Estimated by a model fitted to DFT

ML-predicted HSE06 run on beta-gallium oxide in No. 12, (C_i–H_i) defect complex finished: E_bind (C_i (q = +1) + H_i (q = +1) → (C_i-H_i) (q = +2), positive means attraction) = -0.19 eV
ML-HSE06 run on cubic yttrium oxide in No. 206, (Sc_Y–O_i) defect complex finished: E_bind (Sc_Y (q = 0) + O_i (q = +1) → (Sc_Y-O_i) (q = +1), positive means attraction) = 0.31 eV